ML-r²SCAN predicts that Mn2Co2RhRuHf2 in No. 115 has a plasma frequency ωp of 3.41 eV.
ML-r²SCAN+rVV10 gives Bi6TaO12 in No. 148 a formation energy per atom of -1.62 eV/atom.
ML-r²SCAN+rVV10 with HSE06 band edges gives MgPd(110) on a NiSi3P4(100) substrate (remark: this method failed a lab check) an n-type Schottky barrier of 0.55 eV.
ML-r²SCAN predicts that MgZnIn4Ge2N8 (111) in No. 1 has a valence band maximum below the vacuum level of 5.06 eV.
ML-r²SCAN gives an Al3V/a-ZrO2 gate stack (remark: a learned potential made the glass) a rigid work of separation of 1.94 J/m².
ML-r²SCAN and HSE06 gives BaSnRuO5 in No. 2 a static εr of 14.2.
ML-r²SCAN predicts that Ti3MoIn2 in Cmmm has a K0 of 127 GPa.
ML-r²SCAN+rVV10 with HSE06 band edges gives a film of MgGeAs2(001) on Bi2O2Se(112) a valence band step from Bi2O2Se to MgGeAs2 of 0.95 eV.
ML-r²SCAN+rVV10 predicts that Pd4Se(110) grown on t-HfO2(100) (remark: this method failed a lab check) has a work of separation of 1.65 J/m².
ML-r²SCAN and HSE06 predicts that YbBO3 in No. 15 has a high-frequency dielectric constant ε∞ of 3.33.
ML-r²SCAN gives a NiGa/InAlAs2(110) stack an areal energy density of the interface of 0.93 J/m².
ML-PBEsol with spin–orbit coupling predicts that Hf4Si2AsAu5 in No. 189 has a ρ(300 K) of 98 μΩ-cm.